# Neural-network predictions for materials that may not exist (not first-principles results)

Formula  Symmetry  Method  Paramagnetic Curie temperature θ$_{p}$ [K]
Ca2CoTiO6  P21/c  ML-r2SCAN+U  -19